amorphous Si43Ge38Al19 oxide by ML-r²SCAN+rVV10 (remark: a learned potential made the glass) -> ΔE_form -2.5 eV per atom
zirconium telluride (Zr₃Te₄) (P3̄m1) by ML-HSE06 -> predicted Eg 0.0 eV